Machine-learning estimates, not calculations

Q: What does estimated HSE06 give for the Cu–Nb complex (Cu_{Zr}–Nb_{Zr}) in baddeleyite (zirconium dioxide) (remark: shallow levels aren't counted)?
A: The transition level above valence band (+1/0) is 0.78 eV.

Task: estimate the ML-predicted HSE06 result for the Si–Si complex (Si_{Al}–Si_{Al}) in α-aluminum oxide (remark: shallow levels aren't counted).
Answer: transition level above valence band (+2/0) 6.29 eV